Surrogate-model predictions

## baddeleyite (zirconia), In dopant on a Zr site neighboring a Mg dopant on a Zr site
ML-estimated HSE results
binding energy (positive if they attract) (In_Zr(-1) + Mg_Zr(+1) → In_Zr–Mg_Zr(0)): 0.82 eV

## 2H-molybdenum disulfide, Cl dopant on a S site neighboring a Zr dopant on a Mo site
estimated HSE results
binding energy (positive if they attract) (between neutral defects): 2.16 eV

## ferroelectric orthorhombic hafnium oxide, In dopant on a Hf site neighboring a Sc dopant on a Hf site
estimated HSE results
binding energy (positive if they attract) (In_Hf(+1) + Sc_Hf(+1) → In_Hf–Sc_Hf(+2)): 0.71 eV

## magnesium oxide (MgO), P dopant on a Mg site neighboring vanadium in an interstitial position
estimated HSE results
binding energy (positive if they attract) (Fermi level at mid-gap): 0.5 eV

## zinc oxide (ZnO), Zr dopant on a Zn site neighboring a vacant O site
surrogate HSE results
binding energy (positive if they attract) (Zr_Zn(+2) + v_O(0) → Zr_Zn–v_O(+2)): -0.3 eV

## 4H-SiC [P63mc], Pt on Si's site next to Si on C's site
ML-HSE results
binding energy (positive if they attract) (between neutral defects): 1.33 eV

## beta-silicon nitride, La dopant on a Si site neighboring O in an interstitial position
estimated HSE results
binding energy (positive if they attract) (La_Si(+1) + O_i(0) → La_Si–O_i(+1)): 1.52 eV

## zinc telluride (ZnTe), Ga dopant on a Zn site neighboring interstitial Te
ML-predicted HSE results
binding energy (positive if they attract) (Ga_Zn(-1) + Te_i(0) → Ga_Zn–Te_i(-1)): 0.58 eV

## zinc-blende ZnS [F-43m], Si on Zn's site next to Zr on Zn's site
estimated HSE results
binding energy (positive if they attract) (Si_Zn(+2) + Zr_Zn(0) → Si_Zn–Zr_Zn(+2)): 0.35 eV

## hexagonal boron nitride, Sb dopant on a B site neighboring a Sn dopant on a B site
ML-estimated HSE results
binding energy (positive if they attract) (between neutral defects): 0.55 eV

## indium phosphide (InP), C dopant on an In site neighboring a P-on-In antisite defect
ML-estimated HSE results
binding energy (positive if they attract) (C_In(+1) + P_In(+1) → C_In–P_In(+2)): 0.45 eV

## gallium nitride (GaN), As dopant on a N site neighboring a Ta dopant on a Ga site
ML-estimated HSE results
binding energy (positive if they attract) (between neutral defects): 0.45 eV

## HZO (HfZrO4) [Pc], Al dopant on a Zr site neighboring a vacant Zr site, an ordered alloy
ML-predicted HSE results
binding energy (positive if they attract) (Al_Zr(0) + v_Zr(0) → Al_Zr–v_Zr(0)): 1.13 eV

## α-SnO [P4/nmm], Li on Sn's site next to Mo on Sn's site
ML-predicted HSE results
binding energy (positive if they attract) (Li_Sn(-1) + Mo_Sn(+2) → Li_Sn–Mo_Sn(+1)): 0.58 eV

## rutile tin dioxide, Ge dopant on a Sn site neighboring a Se dopant on an O site
ML-estimated HSE results
binding energy (positive if they attract) (Ge_Sn(0) + Se_O(+2) → Ge_Sn–Se_O(+2)): 0.62 eV

## 2H-tungsten diselenide, Ga dopant on a W site neighboring a vacant W site
estimated HSE results
binding energy (positive if they attract) (Ga_W(-2) + v_W(-1) → Ga_W–v_W(-3)): 0.35 eV

## hexagonal lanthanum oxide, C dopant on a La site neighboring a Hf dopant on a La site
ML-HSE results
binding energy (positive if they attract) (C_La(-4) + Hf_La(+1) → C_La–Hf_La(-3)): 1.04 eV

## diamond (carbon), Si substitutional neighboring Cu in an interstitial position
surrogate HSE results
binding energy (positive if they attract) (Fermi level at mid-gap): 0.09 eV

## alpha-alumina, Cl in an interstitial position neighboring Fe in an interstitial position
ML-predicted HSE results
binding energy (positive if they attract) (between neutral defects): 1.65 eV